Approximate values from a learned model for possibly hypothetical materials (not simulated directly)

ML-DFT-r2SCAN run on Pd alloyed with Li (T = 450 K) finished: ΔG_seg at grain boundaries = -0.03 eV
ML-DFT-r2SCAN run on Au alloyed with Cd (T = 550 K) finished: ΔG_seg at grain boundaries = -0.23 eV
ML-DFT-r2SCAN run on Co alloyed with Ca (T = 600 K) finished: ΔG_seg at grain boundaries = -1.49 eV
ML-DFT-r2SCAN run on Au in Cu at 750 K finished: ΔG_seg at grain boundaries = -0.32 eV